# ML estimates for real and hypothetical materials

With ML-DFT (r2SCAN), we obtain for the (112̄0) facet of Sr₄IrO₆ in R3̄c a valence band maximum below the vacuum level of 2.3 eV.